In place of calculations or measurements, all entries below give a machine-learned model's estimate of what the named method would yield. Some random noise has been added.

Q: What is the ML-HSE06 pairing energy for neutral defects (positive means attraction) for Mg on B's site next to Sb on As's site in cubic BAs (F-43m)? A: 0.33 eV.
According to ML-r2SCAN, the dopant segregation energy for one F atom in an interstitial position at the boundary between Ge(100) and a film of TiPt3 (remark: an idealized interface) equals 0.2 eV.
The interstitial binding energy (relative to the existing neutral cluster and a distant neutral interstitial, positive if bound) that ML-HSE06 assigns to a complex of one vacancy and two Sb on adjoining lattice sites in diamond-cubic germanium (#227) after capturing the Fe_i defect is about 2.9 eV.
Within ML-r2SCAN, the best-site segregation energy (interface minus semiconductor interior) for vanadium at an interstitial site at the interface that Si(100) forms with NiGa (remark: an idealized interface) comes to -1.3 eV.
For the relaxed separation energy per unit area of Os(0001) on TaN(10-11) (ε-TaN structure) with 9.0e14 atoms/cm² of O where the two meet (remark: this method has passed no lab check, and failed one on pairs that react), ML-r²SCAN+rVV10 yields 1.14 J m⁻².
